Machine-learning estimates, not calculations

| formula | functional | remark | work of separation W_sep [J/m^2] |
|---|---|---|---|
| dititanium nitride (111) on monoclinic alumina(100) | ML-r2SCAN+rVV10 | this method failed a lab check: work of separation | 1.55 |